Estimates from a network trained on simulations for possibly hypothetical materials (not first-principles results)

ML-r2SCAN+rVV10 with HSE06 band edges gives the rhombohedral MgCN2(01-12)/tetragonal Cs2HgO2(001) heterointerface a valence band lineup (MgCN2 measured from Cs2HgO2) of -2.2 eV.
ML-r2SCAN gives CeAg3Bi6N2 [Cmce] an electrical resistivity at 300 K of 67 micro-ohm cm.
ML-r2SCAN+rVV10 predicts that amorphous Al44Si44Zr12 oxide (remark: a learned potential made the glass) has a modulus of elasticity in tension of 96 GPa.
ML-r2SCAN+rVV10 predicts that MoNiSO6 in bilayer form (remark: this method failed a lab check) has a work of separation of 0.42 J m⁻².